A fitted model's guesses for known or invented materials:

Calculations on Sc2Pt on H-terminated diamond(111) with ML-r²SCAN with HSE06 band edges (remark: this method failed a lab check) yield a barrier height ΦBn of 4.27 eV. With ML-r²SCAN+rVV10, we obtain for the GaTe homobilayer (remark: this method failed a lab check) a W_sep of 0.232 J/m2. Calculations on rhombohedral La₂GeI₂(0001) deposited on cubic CrN(100), coincidence cell 2 with ML-r²SCAN+rVV10 with HSE06 band edges yield a band offset VBM(La₂GeI₂) − VBM(CrN) of 0.09 eV. Calculations on a largely disordered VZr/HfO₂ gate stack with ML-r²SCAN (remark: a learned potential made the glass; this method failed a lab check) yield a metal gate effective work function of 3.55 eV. With an ML model of a dielectric-dependent hybrid + spin-orbit coupling, we obtain for BiScO3/PbZr0.5Sn0.5O3 on PbHf0.75Ti0.25O3(001) (remark: this method failed a lab check) a band offset CBM(PbZr₀.₅Sn₀.₅O₃) − CBM(BiScO₃) of -0.05 eV. Calculations on K₃USn₂Se₆ [#12] with ML-r²SCAN+rVV10 yield a hole effective mass of 1.01 m_e. With ML-r²SCAN+rVV10 on a learned potential's paths, we obtain for K migration by the vacancy mechanism in KSb6O3NH2Cl2 [P-1] (charge: 1, path: the easiest) a migration barrier of 0.84 eV. Calculations on GaGeSe [P3m1] with ML-HSE yield an estimated band gap of 1.07 eV. With ML-r²SCAN+rVV10, we obtain for K₂Rb₂Hf₂Se₃O₃ [#2] an effective mass of electrons of 0.84 m_e. Calculations on the (110) surface of Os2MnSi [Fm-3m] with ML-r²SCAN yield a work function Φ of 4.91 eV. Calculations on amorphous Sn73Co19Zn8 oxide with ML-r²SCAN (remark: a learned potential made the glass) yield a total dielectric constant (electronic + ionic) of 14.6. Calculations on Hg₃SrO₄ [#139] with ML-r²SCAN+U yield a shear modulus μ of 21.1 GPa. Calculations on ZnIn2Se4 [Fd-3m] with ML-HSE yield a shear modulus μ of 26.0 GPa. Calculations on SrNi2Ta2O8 [I41cd] with ML-r²SCAN+U and HSE06 yield a clamped-ion dielectric permittivity ε(∞) of 4.34. With ML-r²SCAN, we obtain for the (001) surface of Ir₃PtP₂ [#109] a work function Φ of 5.30 eV. With ML-HSE, we obtain for Y₃Zr₉Pt₉Au₃Sb₁₄As₂ [#146] an estimated band gap of 0.97 eV. With ML-r²SCAN, we obtain for RhPtGa2 [P4/mmm] a formation energy per atom of -0.59 eV/atom. Calculations on O(P) in Sr₃Al₂P₄ [#15] with ML-r²SCAN with HSE06 band edges (remark: further charges may be stable) yield a (1-/0) level relative to the valence band maximum of 1.84 eV. With ML-r²SCAN+rVV10 with HSE06 band edges, we obtain for rhombohedral MgAl₂Se₄(0001) deposited on cubic CaF₂(110) a band offset VBM(MgAl₂Se₄) − VBM(CaF₂) of 3.57 eV. Calculations on Si₂₁.₇In₁₃.₉O₆₄.₃ glass with ML-r²SCAN with HSE06's shift (remark: a learned potential made the glass; this method failed a lab check) yield an estimated Tauc-plot optical bandgap of 3.93 eV. With ML-r²SCAN+rVV10, we obtain for cubic NaCl(100)/cubic CdTe(111)B, coincidence cell 3 (remark: this method failed a lab check) an ideal work of separation of 0.29 J/m2. Calculations on In(101)/1L-MoS₂ with ML-r²SCAN+rVV10 yield an unrelaxed W_sep of 0.46 J/m2. With ML-r²SCAN+rVV10, we obtain for cubic LaS(100)/rhombohedral RbTmO₂(0001) (remark: this method failed a lab check) an ideal work of separation of 0.19 J/m2. Calculations on Ca₂LaLiPo₄ [#10] with ML-r²SCAN+rVV10 yield a hole effective mass of 0.63 m_e.